## Ge2O7Sc2 (C2/m), Ge_Sc + Sc_Ge antisite pair, charge: 0
ML-r²SCAN results
close anti-site pair energy: 2.15 eV

## OY2 (Pnma), O_Y + Y_O antisite pair, charge: 0
ML-r²SCAN results
close anti-site pair energy: 5.35 eV

## O5Sn2W (P2_1/c), Sn_W + W_Sn antisite pair, charge: 0
ML-r2SCAN+rVV10 results
close anti-site pair energy: 2.15 eV

## Ca3O7Ti2 (Cmcm), Ti_Ca + Ca_Ti antisite pair, charge: 0
ML-r²SCAN results
close anti-site pair energy: 2.48 eV